orthorhombic W2NbTa in Immm by ML-r²SCAN → reflectivity (633 nm) 57.0 %
orthorhombic Hg2Zn3Be6Te9Se2 in P212121 by ML-r2SCAN+rVV10 → predicted dE_g/d ln V 0.11 eV
tetragonal Cd3P8Pt in P43212 by ML-r²SCAN → density-of-states mass md* for holes 1.72 m₀
orthorhombic Na2O3 in Cmcm by ML-r2SCAN+rVV10 → atomization energy per atom 3.14 eV/atom